Neural-network predictions for real and hypothetical materials.

ML-DFT (r2SCAN) run on Y dissolved in Al at 850 K finished: segregation free energy at grain boundaries (ΔF_seg) = -0.90 eV
ML-DFT (r2SCAN) run on I dissolved in Ir at 900 K finished: segregation free energy at grain boundaries (ΔF_seg) = -1.75 eV
ML-DFT (r2SCAN) run on Au in Cu at 700 K finished: segregation free energy at grain boundaries (ΔF_seg) = -0.32 eV
ML-DFT (r2SCAN) run on Zr dissolved in Ni at 400 K finished: segregation free energy at grain boundaries (ΔF_seg) = -1.16 eV